Properties predicted by machine learning for materials that may not exist:

* ZnSnSb2 (space group I-42d), (103) surface: ML-r²SCAN+rVV10 specific surface energy 0.71 J/m²